A fitted model's guesses for possibly hypothetical materials (not calculations).

tetragonal Sr<sub>4</sub>Sb<sub>2</sub>O [I4/mmm] was studied in ML-DFT-r2SCAN, where its net magnetization equals 0.000 Bohr magnetons per atom.